Estimated by a model fitted to DFT

When a NdHg(110) (Pm3̄m)/CoSi(110) (P2₁3) stack is calculated with estimated r²SCAN+rVV10, the W_sep is 2.5 J m⁻².
When Fm-3m ErAs(100) on Im-3m Ir3Ge7(100) is calculated with estimated r²SCAN+rVV10, the W_sep is 1.46 J m⁻².
We ran estimated r²SCAN+rVV10 on Pm-3m LuPd(100) on P6/mmm YSi2(11-20) and found that its W_sep is 2.52 J m⁻².
When a Hf₂Ge(112) (I4/mcm)/W₅Si₃(101) (I4/mcm) stack is calculated with estimated r²SCAN+rVV10, the W_sep is 4.41 J m⁻².
When a KI(110) (Fm3̄m)/AgGaSe₂(110) (I4̄2d) stack is calculated with estimated r²SCAN+rVV10, the W_sep is 0.26 J m⁻².
When a GaAs(100) (F4̄3m)/VFeSb(100) (F4̄3m) stack is calculated with estimated r²SCAN+rVV10, the W_sep is 2.47 J m⁻².
When a Pd(111) (Fm3̄m)/Nb(100) (Im3̄m) stack is calculated with estimated r²SCAN+rVV10, the W_sep is 4.81 J m⁻².
We ran estimated r²SCAN+rVV10 on Li(110) on PbWO4(101) (scheelite structure) (remark: this method failed a lab check: a work of adhesion's change between two substrates) and found that its W_sep is 1.25 J m⁻².
When an Ag₃PSe₄(010) (Pmn2₁)/AgAlSe₂(101) (I4̄2d) stack is calculated with estimated r²SCAN+rVV10, the W_sep is 0.37 J m⁻².
When a MoP₂(010) (Cmc2₁)/Na₃OCl(110) (Pm3̄m) stack is calculated with estimated r²SCAN+rVV10 (remark: this method failed a lab check: work of separation), the W_sep is 0.52 J m⁻².
When Pm-3m NiAl(110) on Pnma ZrGe(001) is calculated with estimated r²SCAN+rVV10, the W_sep is 2.25 J m⁻².
When a GeS(100) (Pnma)/ZnWO₄(110) (P2/c) stack is calculated with estimated r²SCAN+rVV10, the W_sep is 0.47 J m⁻².
When a TbZn(110) (Pm3̄m)/GaAs(110) (F4̄3m) stack is calculated with estimated r²SCAN+rVV10 (remark: this method failed a lab check: work of separation), the W_sep is 1.84 J m⁻².
When a Sb(0001) (R3̄m)/W(100) (Im3̄m) stack is calculated with estimated r²SCAN+rVV10, the W_sep is 2.77 J m⁻².
We ran estimated r²SCAN+rVV10 on a Zr₂Se(010) (Pnnm)/GaSb(110) (F4̄3m) stack (remark: this method failed a lab check: work of separation) and found that its W_sep is 1.93 J m⁻².
We ran estimated r²SCAN+rVV10 on P-62m Pd2Si(0001) on Pmmn Cu3Ge(001) and found that its W_sep is 2.47 J m⁻².
When an YPd₃(111) (Pm3̄m)/Ti₃AlN(100) (Pm3̄m) stack is calculated with estimated r²SCAN+rVV10, the W_sep is 3.08 J m⁻².
When a Pm(0001) (P6₃/mmc)/Sc₂S₃(001) (Fddd) stack is calculated with estimated r²SCAN+rVV10 (remark: this method failed a lab check: work of separation), the W_sep is 1.74 J m⁻².
When the Na(110)–Ga₂O₃(0001) (corundum structure) interface is calculated with estimated r²SCAN+rVV10 (remark: this method failed a lab check: a work of adhesion's change between two substrates), the W_sep is 1.5 J m⁻².
When the Pb(001)–Ti₅Si₃(101̄0) (Mn5Si3 type) interface is calculated with estimated r²SCAN+rVV10 (remark: this method has passed no lab check, and failed one on pairs that react), the W_sep is 1.5 J m⁻².
We ran estimated r²SCAN+rVV10 on a La(0001) (P6₃/mmc)/Mo₂B(001) (I4/mcm) stack and found that its W_sep is 3.01 J m⁻².
We ran estimated r²SCAN+rVV10 on the Sr(111)–TaN(101̄0) (tungsten carbide structure) interface (remark: this method has passed no lab check, and failed one on pairs that react) and found that its W_sep is 2.02 J m⁻².
We ran estimated r²SCAN+rVV10 on a FeB(210) (Pnma)/Li₃NbO₄(100) (I4̄3m) stack (remark: this method failed a lab check: work of separation) and found that its W_sep is 0.92 J m⁻².
We ran estimated r²SCAN+rVV10 on a V₂O₅(001) (P2₁/m)/SrBiO₃(011) (P2₁/c) stack and found that its W_sep is 0.72 J m⁻².
When Pm-3m YPt3(100) on F-43m BP(100) is calculated with estimated r²SCAN+rVV10 (remark: this method failed a lab check: work of separation), the W_sep is 4.24 J m⁻².
We ran estimated r²SCAN+rVV10 on a Mo₂B(101) (I4/mcm)/MnS(100) (Fm3̄m) stack (remark: this method failed a lab check: work of separation) and found that its W_sep is 2.24 J m⁻².
We ran estimated r²SCAN+rVV10 on a BaAg₅(112̄1) (P6/mmm)/Nb₅Te₄(100) (I4/m) stack and found that its W_sep is 0.64 J m⁻².
We ran estimated r²SCAN+rVV10 on a Re(101̄0) (P6₃/mmc)/K₂PdCl₄(100) (P4/mmm) stack (remark: this method failed a lab check: work of separation) and found that its W_sep is 0.56 J m⁻².
When a HfSi₂(010) (Cmcm)/YAlO₃(100) (Pnma) stack is calculated with estimated r²SCAN+rVV10 (remark: this method failed a lab check: work of separation), the W_sep is 1.54 J m⁻².
When I-42d CuAlSe2(110) on R-3 TiNb3O6(10-11) is calculated with estimated r²SCAN+rVV10, the W_sep is 1.23 J m⁻².
We ran estimated r²SCAN+rVV10 on a Ru₅Si₃(010) (Pbam)/NdPt₂(110) (Fd3̄m) stack and found that its W_sep is 4.01 J m⁻².
We ran estimated r²SCAN+rVV10 on P63/mmc K3As(0001) on Imma MgB7(001) and found that its W_sep is 1.2 J m⁻².